Machine-learning estimates, not calculations

ML-estimated HSE06 gives the Mn_i defect paired with the Ti_Si substitutional defect at nearest-neighbour distance in 4H-SiC a neutral complex dissociation energy of 0.87 eV.